Machine-learning estimates, not calculations

Calculations on a single Al vacancy with one Sn atom in place of a host Al atom as its nearest neighbour in wurtzite AlN with surrogate HSE06 yield an association energy for Sn_Al(+1) + v_Al(-2) → Sn_Al–v_Al(-1) of 1.41 eV. With ML-HSE06, we obtain for the V_Si-K_i complex in diamond cubic Si in Fd-3m a binding energy for all-neutral constituents of 1.65 eV.